# Machine-learning estimates for known or invented materials

SrTiO3/SrZr0.25Ti0.75O3 on LSAT(001) by an ML model of a dielectric-dependent hybrid with spin–orbit coupling (remark: this method failed a lab check) -> valence-band edge of SrTiO3 above that of SrZr0.25Ti0.75O3 0.32 eV
β-Al0.5In0.25Ga1.25O3/β-AlGaO3 on β-Al0.75In0.25GaO3(−201) by an ML model of a dielectric-dependent hybrid with spin–orbit coupling (remark: this method failed a lab check) -> valence-band edge of β-Al0.5In0.25Ga1.25O3 above that of β-AlGaO3 0.34 eV
LaSc0.25Al0.75O3–PbSn0.5Hf0.5O3 heterointerface, pseudomorphic on Ba0.5Sr0.5TiO3(001) by an ML model of a dielectric-dependent hybrid with spin–orbit coupling (remark: this method failed a lab check) -> valence-band edge of LaAl0.75Sc0.25O3 above that of PbHf0.5Sn0.5O3 -0.65 eV
β-In0.25Al0.75GaO3–β-Ga0.75Al1.25O3 heterointerface, pseudomorphic on β-Ga2O3(001) by an ML model of a dielectric-dependent hybrid with spin–orbit coupling (remark: this method failed a lab check) -> valence-band edge of β-Al0.75In0.25GaO3 above that of β-Al1.25Ga0.75O3 0.16 eV
BaSnO3/K0.5Ag0.5TaO3 on KNbO3(001) by an ML model of a dielectric-dependent hybrid with spin–orbit coupling (remark: this method failed a lab check) -> valence-band edge of BaSnO3 above that of K0.5Ag0.5TaO3 -0.64 eV
β-Ga0.5Al1.5O3–β-Al0.75In0.5Ga0.75O3 heterointerface, pseudomorphic on β-Ga2O3(−201) by an ML model of a dielectric-dependent hybrid with spin–orbit coupling (remark: this method failed a lab check) -> valence-band edge of β-Al1.5Ga0.5O3 above that of β-Al0.75In0.5Ga0.75O3 -0.66 eV
SrSnO3–KSb0.75Ta0.25O3 heterointerface, pseudomorphic on LaScO3(001) by an ML model of a dielectric-dependent hybrid with spin–orbit coupling (remark: this method failed a lab check) -> valence-band edge of SrSnO3 above that of KTa0.25Sb0.75O3 -0.27 eV
β-Al0.25In0.25Ga1.5O3–β-AlGa0.75In0.25O3 heterointerface, pseudomorphic on β-Al1.5In0.5O3(−201) by an ML model of a dielectric-dependent hybrid with spin–orbit coupling (remark: this method failed a lab check) -> valence-band edge of β-Al0.25In0.25Ga1.5O3 above that of β-AlIn0.25Ga0.75O3 0.18 eV
β-Al0.5In0.25Ga1.25O3–β-AlGa0.5In0.5O3 heterointerface, pseudomorphic on β-Al0.5Ga1.5O3(001) by an ML model of a dielectric-dependent hybrid with spin–orbit coupling (remark: this method failed a lab check) -> valence-band edge of β-Al0.5In0.25Ga1.25O3 above that of β-AlIn0.5Ga0.5O3 0.00 eV
SrTiO3/AgNbO3 on LaInO3(001) by an ML model of a dielectric-dependent hybrid with spin–orbit coupling (remark: this method failed a lab check) -> valence-band edge of SrTiO3 above that of AgNbO3 -0.32 eV
PbZr0.75Ge0.25O3/BaTiO3 on SrZr0.25Sn0.75O3(001) by an ML model of a dielectric-dependent hybrid with spin–orbit coupling (remark: this method failed a lab check) -> valence-band edge of PbZr0.75Ge0.25O3 above that of BaTiO3 0.50 eV
PbSn0.75Hf0.25O3–LaY0.5Al0.5O3 heterointerface, pseudomorphic on Sr0.5Pb0.5Zr0.5Hf0.5O3(001) by an ML model of a dielectric-dependent hybrid with spin–orbit coupling (remark: this method failed a lab check) -> valence-band edge of PbHf0.25Sn0.75O3 above that of LaAl0.5Y0.5O3 0.53 eV
Na0.5Ag0.5NbO3/Ba0.5Pb0.5TiO3 on LaScO3(001) by an ML model of a dielectric-dependent hybrid with spin–orbit coupling (remark: this method failed a lab check) -> valence-band edge of Na0.5Ag0.5NbO3 above that of Ba0.5Pb0.5TiO3 -0.20 eV
Ba0.5Pb0.5Hf0.5Ti0.5O3–PbSnO3 heterointerface, pseudomorphic on SrHf0.75Ti0.25O3(001) by an ML model of a dielectric-dependent hybrid with spin–orbit coupling (remark: this method failed a lab check) -> valence-band edge of Ba0.5Pb0.5Hf0.5Ti0.5O3 above that of PbSnO3 0.04 eV
AgTaO3–AgNbO3 heterointerface, pseudomorphic on Ba0.5Ca0.5TiO3(001) by an ML model of a dielectric-dependent hybrid with spin–orbit coupling (remark: this method failed a lab check) -> valence-band edge of AgTaO3 above that of AgNbO3 -0.28 eV
KTaO3–NaTaO3 heterointerface, pseudomorphic on LaGaO3(001) by an ML model of a dielectric-dependent hybrid with spin–orbit coupling (remark: this method failed a lab check) -> valence-band edge of KTaO3 above that of NaTaO3 0.13 eV